ML estimates for real and hypothetical materials (not first-principles results):

Task: estimate the ML-r²SCAN result for C₉H₁₁ClN₂O [No. 2].
Answer: bulk modulus 13 GPa

Task: estimate the ML-r2SCAN+rVV10 result for Y–Se glass (34 at.% Y and 66 at.% Se) (remark: a learned potential made the glass).
Answer: formation energy -1.7 eV/atom

Q: What does ML-r²SCAN give for the a-ZrO₂–largely disordered Cr₃Mo interface (remark: a learned potential made the glass)?
A: The unrelaxed work of separation is 3.4 J/m².

Q: What does ML-r²SCAN give for the a-ZrO₂–largely disordered Al₃Cu interface (remark: a learned potential made the glass)?
A: The unrelaxed work of separation is 2.2 J/m².